Source of all values: a machine-learned model estimating the named method's output, not calculations or measurements. Some random noise has been added.

ML-predicted HSE06 puts the interstitial binding energy (relative to the existing neutral cluster and a distant neutral interstitial, positive if bound) for a dopant-vacancy complex of composition Zn4V in silicon with interstitial Hf attached at about 1.88 eV.
Entry for the nearest-neighbour configuration of the Sn-on-Ge substitution and a vacant Si site in SiGe: ML-predicted HSE06 pair binding energy (neutral charge states, negative if unbound) = 0.82 eV.
Evaluating the complex binding energy (sum of the two neutral formation energies minus that of the neutral pair) for the nearest-neighbour configuration of an extra Ti atom between lattice sites and substitutional W in Si (Fd-3m) with ML-predicted HSE06 gives 2.2 eV.
With ML-predicted HSE06, the pairwise binding energy for Se at a site normally held by Si paired with an extra Au atom between lattice sites at nearest-neighbour distance in SiGe, ordered as zinc blende (the real alloy is random) (remark: all defects neutral) is about 1.62 eV.
Applied to the Ti_i defect trapped by the Zn3V complex in Ge (Fd-3m), ML-predicted HSE06 gives the capture energy (drop in energy on adding one neutral interstitial to the neutral cluster) as 2.3 eV.
Next is substitutional Ga on the Si site directly beside Na at a site normally held by Ge in SiGe (F-43m), where ML-predicted HSE06 puts the neutral binding energy (referenced to the two isolated neutral defects, positive if pairing is favoured) at about 1.0 eV.
Evaluating the capture energy (drop in energy on adding one neutral interstitial to the neutral cluster) for interstitial Al held at a vacancy with four Zn on neighbouring lattice sites in Ge (Fd-3m) with ML-predicted HSE06 gives 3.05 eV.
What does ML-predicted HSE06 give for the pair stabilization energy (energy saved by combining two neutral defects into a neutral complex) of the nearest-neighbour configuration of Be at a site normally held by Si and Cr on the Si sublattice in SiGe (F-43m)? about 0.3 eV.
ML-predicted HSE06 trap binding energy (last interstitial only, all species neutral, positive if trapped) for silicon containing the W_i defect attached to the vacancy-centred Be4V cluster: 2.9 eV.
We report the ML-predicted HSE06 pair binding energy (energy of the isolated neutral defects minus that of the neutral pair) for a single Cr interstitial directly beside a single Nb interstitial in germanium as 1.99 eV.
Modelling a vacant site bordered by one As and three Mg in substitutional positions in germanium with ML-predicted HSE06, one finds that the total binding energy (neutral cluster relative to all its separate neutral parts, positive if bound) is 4.6 eV.
